# Surrogate-model predictions (not first-principles results)

compound & method & remark & electron barrier from the first layer into the second [eV] \\
\hline
AlP$_{0.3125}$As$_{0.6875}$–GaSb$_{0.25}$P$_{0.75}$ heterointerface on GaAs(110) & ML-HSE06+SOC & this method failed a lab check & 0.3 \\
Ga$_{0.5}$In$_{0.5}$As–Ga$_{0.25}$In$_{0.75}$As heterointerface on In$_{0.75}$Ga$_{0.25}$As(001) & ML-HSE06+SOC & this method failed a lab check & -0.1 \\
Zn$_{0.8125}$Mg$_{0.1875}$O–Ga$_{0.1875}$Al$_{0.8125}$N heterointerface on Al$_{0.9375}$Ga$_{0.0625}$N(0001) & ML-HSE06+SOC & this method failed a lab check & 1.2 \\
GaSb$_{0.5}$As$_{0.5}$–In$_{0.6875}$Al$_{0.3125}$As$_{0.625}$P$_{0.375}$ heterointerface on GaSb(001) & ML-HSE06+SOC & this method failed a lab check & 0.1 \\
Cd$_{0.5625}$Mg$_{0.4375}$Se$_{0.75}$Te$_{0.25}$–GaSb heterointerface on AlSb(001) & ML-HSE06+SOC & this method failed a lab check & 0.1 \\
Al$_{0.1875}$In$_{0.8125}$As–Al$_{0.9375}$In$_{0.0625}$Sb heterointerface on InP(001) & ML-HSE06+SOC & this method failed a lab check & 0.8 \\
Al$_{0.5}$In$_{0.5}$As–GaP$_{0.3125}$As$_{0.6875}$ heterointerface on Al$_{0.375}$Ga$_{0.625}$As(110) & ML-HSE06+SOC & this method failed a lab check & 0.1 \\
CdSe/In0.9375Al0.0625As0.875Sb0.125 on GaSb(001) & ML-HSE06+SOC & this method failed a lab check & -0.2 \\
Ga$_{0.375}$Al$_{0.625}$As–Ge$_{0.34375}$Si$_{0.65625}$ heterointerface on In$_{0.5625}$Ga$_{0.4375}$As(110) & ML-HSE06+SOC & this method failed a lab check & -0.6 \\
GaAs–Cd$_{0.75}$Zn$_{0.25}$Se heterointerface on GaAs(110) & ML-HSE06+SOC & this method failed a lab check & -0.4 \\
ZnTe$_{0.4375}$S$_{0.5625}$–GaP$_{0.375}$As$_{0.625}$ heterointerface on GaAs(110) & ML-HSE06+SOC & this method failed a lab check & -0.2 \\
GaAs–In$_{0.4375}$Al$_{0.4375}$Ga$_{0.125}$As$_{0.8125}$Sb$_{0.1875}$ heterointerface on In$_{0.25}$Ga$_{0.75}$As(001) & ML-HSE06+SOC & this method failed a lab check & 0.2 \\
GaP$_{0.1875}$As$_{0.8125}$–ZnS$_{0.6875}$Se$_{0.25}$Te$_{0.0625}$ heterointerface on GaAs(001) & ML-HSE06+SOC & this method failed a lab check & 0.1 \\
In0.4375Ga0.5625As/InP on In0.75Al0.25As(001) & ML-HSE06+SOC & this method failed a lab check & 0.4 \\
Al0.75Ga0.25As0.0625Sb0.9375/InAs on GaSb(001) & ML-HSE06+SOC & this method failed a lab check & -1.4 \\
In$_{0.5625}$Ga$_{0.4375}$As$_{0.875}$P$_{0.125}$–GaSb$_{0.4375}$As$_{0.5625}$ heterointerface on GaAs(001) & ML-HSE06+SOC & this method failed a lab check & 0.5 \\
Si0.9375Sn0.0625/Si0.125Ge0.84375Sn0.03125 on Ge0.96875Sn0.03125(001) & ML-HSE06+SOC & this method failed a lab check & 0.7 \\
MgSe/AlAs0.75Sb0.25 on GaAs(001) & ML-HSE06+SOC & this method failed a lab check & -0.1 \\
Al0.5625Ga0.4375As/Al0.9375Ga0.0625As on GaAs(001) & ML-HSE06+SOC & this method failed a lab check & -0.2 \\
GaAs–GaP$_{0.1875}$As$_{0.8125}$ heterointerface on InAs$_{0.625}$P$_{0.375}$(001) & ML-HSE06+SOC & this method failed a lab check & 0.1 \\
InP–MgSe$_{0.6875}$S$_{0.3125}$ heterointerface on InP(001) & ML-HSE06+SOC & this method failed a lab check & 0.8 \\
Hg0.125Zn0.875Se/Si0.9375Sn0.0625 on AlAs(001) & ML-HSE06+SOC & this method failed a lab check & -0.2 \\
Ga$_{0.8125}$In$_{0.1875}$As–In$_{0.0625}$Al$_{0.3125}$Ga$_{0.625}$As heterointerface on Si$_{0.375}$Ge$_{0.625}$(001) & ML-HSE06+SOC & this method failed a lab check & 0.4 \\
InP$_{0.5625}$As$_{0.4375}$–Al$_{0.625}$Ga$_{0.375}$As$_{0.5}$Sb$_{0.5}$ heterointerface on GaSb(001) & ML-HSE06+SOC & this method failed a lab check & 0.8 \\